Neural-network predictions for known or invented materials.

ML-r²SCAN predicts that HfGe2Ag (P4/mmm) has a C33 of 152 GPa.
ML-r2SCAN+rVV10 predicts that P-6m2 WN(0001) on Pmc21 AlInN2(100) [wurtzite (11-20)] has an interface dipole potential step ΔV of 1.59 eV.
ML-r2SCAN+rVV10 predicts that Na3Sr3GaSb4 (P63mc) (at 300 K) has a heat capacity at constant volume (C_v) of 1.27 MJ/(m³ K).
ML-r2SCAN+rVV10 with HSE06 band edges gives the cubic SrMg(111)/rhombohedral RbSmO2(0001) interface (remark: this method failed a lab check; 4f levels left out) a p-SBH of 0.71 eV.
ML-r2SCAN, against HSE06's band edges gives N substituting for O (N_O) in lead zirconate titanate 50/50 (Pb2ZrTiO6) (I4mm) a deepest defect level measured from the nearest band edge of 0.95 eV.
ML-r2SCAN+rVV10 gives OsOF2 (Immm) a minimum lattice contribution to the thermal conductivity of 1.00 W/(m·K).
ML-r²SCAN gives Gd3Zn3Ge3WO6 (I4mm) a C12 of 78 GPa.
ML-r2SCAN+rVV10 gives Li2BeGeTe4 (I-4) a transverse acoustic velocity of 1.82 km/s.